(101̄1) Lu6 Te15 Y4 surface in R3̄c, No. 167 by ML-r²SCAN -> ionization energy 5.34 eV
C4 Li1 Na3 O8 in P1, No. 1 by ML-r2SCAN+rVV10 -> hole mass 9.6 m_e
Pt₃Sn(111) deposited on B-terminated W₂B(001) by ML-r2SCAN+rVV10 (remark: this method failed a lab check) -> work of separation 3.38 J/m²
(001) As2 Ba1 S6 surface in P2₁, No. 4, from the bulk band edges by ML-r²SCAN -> ionization energy 5.82 eV
Ir(111) deposited on B-terminated TiB₂(0001) by ML-r2SCAN+rVV10 (remark: this method failed a lab check) -> work of separation 4.78 J/m²
Dy1 Rb1 S2 in R3̄m, No. 166, sulfur-site nitrogen (NS) by ML-r2SCAN+rVV10 with HSE06 band edges (remark: further charges may be stable; 4f levels left out) -> transition level above valence band (+1/0) 0.71 eV
Hf2 I1 Lu1 O5 in P2₁/c, No. 14 by ML-r²SCAN -> electronic permittivity 4.40
Ac2 B10 Ca1 O19 in C2, No. 5, 300 K by ML-r²SCAN -> isotopically pure lattice thermal conductivity 4.5 W/(m K)
amorphous Si95Sr4Y1 oxynitride with 6% N by ML-r²SCAN (remark: a learned potential made the glass) -> estimated gap with tail states 4.14 eV
melt-quenched amorphous Nb₂O₅–La₂O₃–P₂O₅ (55 mol% Nb₂O₅, 34 mol% La₂O₃, 11 mol% P₂O₅) by ML-r2SCAN+rVV10 (remark: a learned potential made the glass) -> density 5.00 g/cm³
Ba5 Pt4 Sr1 in C2/m, No. 12, barium vacancy migration, path: the easiest by ML-r2SCAN on a learned potential's paths -> migration barrier 0.84 eV
melt-quenched amorphous Si₀.₃₉La₀.₃₃Al₀.₂₈O₁.₄₅N₀.₁₆ by ML-r²SCAN (remark: a learned potential made the glass) -> estimated gap with tail states 3.68 eV
Co3 Ga4 O24 P6 in P1̄, No. 2 by ML-r2SCAN+U, with HSE06's ε∞ -> static dielectric constant 8.1
melt-quenched amorphous Se₇₆Sb₁₄As₁₀ by ML-r2SCAN+D3 (remark: a learned potential made the glass) -> estimated gap without tail states 1.26 eV
(100) As2 C1 Sc6 surface in Pbam, No. 55 by ML-r²SCAN -> work function 3.06 eV
In1 S1 Sn2 Te4 in P2/m, No. 10 by ML-r2SCAN+rVV10 -> plasma frequency 3.27 eV
C1 Sb1 Y2 in P3m1, No. 156 by ML-r2SCAN+rVV10 -> estimated band gap 0.00 eV
(213̄0) B6 Nb2 Y1 surface in P6/mmm, No. 191 by ML-r²SCAN -> surface energy 2.60 J/m²
Gd₃Si₅/InP(100) Schottky contact by ML-r²SCAN -> interface energy -0.12 J/m²
Rb1 S4 Si1 Y1 in P2₁, No. 4 by ML-DD-r2SCANH with spin-orbit coupling -> estimated band gap 4.81 eV
Cu in P63/mmc, dilute Sb solute by ML-r²SCAN -> heat of solution from its element 0.76 eV
Ga12 Hf4 Rh1 in Im3̄m, No. 229 by ML-r²SCAN -> estimated band gap 0.00 eV
a-Fe₄₄Co₃₉Y₁₇ by ML-r²SCAN (remark: a learned potential made the glass) -> density 7.10 g/cm³
I-42d CuBSe2(101) on P-43m Cu3NbSe4(110) by ML-r2SCAN+rVV10 (remark: this method failed a lab check) -> work of separation 0.88 J/m²
As1 Li4 Rb1 S4 in P2₁, No. 4, sulfur vacancy (VS) by ML-HSE (remark: further charges may be stable) -> transition level above valence band (+1/0) 1.22 eV
P63cm GdInO3(11-20) on Pm-3m BaSnO3(110) by ML-r2SCAN+rVV10 with HSE06 band edges (remark: 4f levels left out) -> valence offset (film less substrate) 0.43 eV
Co1 Cr1 Se4 in C2/m, No. 12 by ML-r2SCAN+rVV10 -> estimated band gap 0.00 eV
As1 In1 S1 Zn1 in R3m, No. 160 by ML-HSE06, on the structure from r2SCANh -> electronic permittivity in HSE06 7.68
Nb₃Ga₂/AlGaAs₂(001) Schottky contact by ML-r²SCAN -> interface energy 0.95 J/m²
Pd1 Rh1 Y2 in P4/mmm, No. 123 by ML-r²SCAN -> plasma frequency 5.58 eV
SnTi on top of Al₂O₃, with 4.5 interfacial O atoms per nm² by ML-r²SCAN (remark: a learned potential made the glass; this method failed a lab check) -> effective work function 4.27 eV
amorphous B78Si22 oxynitride with 8% N by ML-r2SCAN with HSE06's shift (remark: a learned potential made the glass; this method failed a lab check) -> estimated Tauc gap 6.39 eV